Surrogate-model predictions for known or invented materials (not first-principles results)

amorphous Hf42La23Si19Zr16 oxide; ML-r2SCAN+rVV10 (remark: a learned potential made the glass); E 109 GPa
Li2SnP6O18 (P1), lithium vacancy (v_Li) diffusion, ion charge: 2, path: the easiest; ML-r2SCAN on a learned potential's paths; diffusion energy barrier 1.1 eV
amorphous C61H31Al8 at 2.459 g/cm³; ML-r2SCAN+rVV10 (remark: a learned potential made the glass); formation energy per atom 0.3 eV per atom
Pa2OsSi(130) slab (P42/n); ML-DFT (r2SCAN); work function 3.5 eV
Ag2HgAsP (Cmc21); ML-hybrid DFT (HSE06); estimated band gap 0.0 eV
Ag2MgBr4 (I-42m); ML-hybrid DFT (HSE06); estimated band gap 3.4 eV
MgBr2 (P-3m1); ML-r2SCAN+rVV10; conduction-band effective mass 0.3 mₑ
RaSe (Fm-3m), selenium vacancy (v_Se) diffusion, ion charge: -2, path: the easiest; ML-r2SCAN+rVV10 on a learned potential's paths; diffusion energy barrier 1.5 eV